Estimated by a model fitted to DFT

| crystal | system | functional | binding energy (positive if they attract) (Y_Hf(-1) + vanadium_i(0) → Y_Hf–vanadium_i(-1)) [eV] |
|---|---|---|---|
| monoclinic hafnia | pair made of an Y dopant on a Hf site and interstitial vanadium | ML-DFT-HSE06 | 0.23 |